Approximate values: calculated results with some random noise added.

The approximate r²SCAN number for the E(Ge site, 2nd Si$_{0.75}$Ge$_{0.25}$ atomic layer) − E(main interface site) of S in place of Ge or Si at the interface of Si0.75Ge0.25 on Si(001) (1.69×10¹⁴ per cm²) (remark: the alloy is an ordered stand-in) is 0.02 eV.
With exchange and correlation described by approximate HSE, the E(interstitial in GaAs bulk) − E(main interface site) for interstitial Cl at the In$_{0.5}$Ga$_{0.5}$P/GaAs(001) interface (1.56×10¹⁴ cm⁻²) is 0.39 eV.
Next is Sn in place of Ge or Si at the interface of Si0.5Ge0.5 on Si(110) (1.19×10¹⁴ per cm²) (remark: the alloy is an ordered stand-in), where approximate r²SCAN puts the energy on the substitutional site in the fifth atomic layer of Si relative to the main interface site at about -0.06 eV.
System: the Si$_{0.5}$Ge$_{0.5}$/Si(001) heterostructure with an interfacial Ge or Si atom replaced by Bi (1.69×10¹⁴ cm⁻²) (remark: the alloy is an ordered stand-in); functional: approximate r²SCAN; site energy w.r.t. the main interface site (substitutional, 1st Si atomic layer): 0.0 eV.
According to approximate HSE, the E(N site, 2nd GaN atomic layer) − E(main interface site) for antimony occupying the nitrogen site at the boundary between the AlN layer and the underlying GaN(0001) (2.85×10¹⁴ cm⁻²) equals 0.00 eV.
Modelling the Si$_{0.75}$Ge$_{0.25}$/Si(110) heterostructure with an interfacial Ge or Si atom replaced by Sb (1.19×10¹⁴ cm⁻²) (remark: the alloy is an ordered stand-in) with approximate r²SCAN, one finds that the dopant energy on the Ge sublattice deep inside Si$_{0.75}$Ge$_{0.25}$, relative to the primary interface site is 0.03 eV.
The short answer is that the approximate HSE ΔE (interface interstitial minus main interface site) for interstitial Cl at the In$_{0.25}$Ga$_{0.75}$N/GaN(0001) interface (2.85×10¹⁴ cm⁻²) is about 0.02 eV.
With approximate HSE, the dopant energy on the Ge sublattice deep inside Si$_{0.25}$Ge$_{0.75}$, relative to the primary interface site for substitutional Sb on Ge or Si sites at the Ge/Si$_{0.25}$Ge$_{0.75}$(001) interface (1.59×10¹⁴ cm⁻²) (remark: the alloy is an ordered stand-in) is -0.03 eV.
Question: For the Si$_{0.5}$Ge$_{0.5}$/Si(110) heterostructure with an interfacial Ge or Si atom replaced by As (1.19×10¹⁴ cm⁻²) (remark: the alloy is an ordered stand-in), what is the energy change on moving the impurity from the main interface site to a substitutional site in the silicon interior in approximate HSE? Answer: 0.0 eV.
The short answer is that the approximate HSE dopant energy on the As sublattice deep inside AlAs, relative to the primary interface site for phosphorus occupying the arsenic site at the boundary between the AlAs layer and the underlying GaAs(001) (1.56×10¹⁴ cm⁻²) is 0.0 eV.
The approximate HSE data give the dopant energy on the As sublattice deep inside GaAs, relative to the primary interface site for C in place of As at the interface of Al0.5Ga0.5As on GaAs(001) (1.56×10¹⁴ per cm²) as about 0.19 eV.
Within the approximate HSE approximation, the dopant energy on the Ge sublattice deep inside Si$_{0.5}$Ge$_{0.5}$, relative to the primary interface site for Sb in place of Ge or Si at the interface of Si0.5Ge0.5 on Si(111) (1.95×10¹⁴ per cm²) (remark: the alloy is an ordered stand-in) takes the value 0.0 eV.
